These calculated values have been blurred a little, so none is exact

hafnium oxide (HfO2) [P21/c], Ti(i) diffusion, monoclinic, charge state +2 | approximate DFT (r2SCAN) (remark: If the spin changes on the way, to 2 unpaired electrons, the barrier in r2SCAN could be as low as 2.66 eV; If the spin changes on the way, to 2 unpaired electrons, the barrier in HSE06 could be as low as 2.61 eV) | E_m along [1 0 1]: 2.86 eV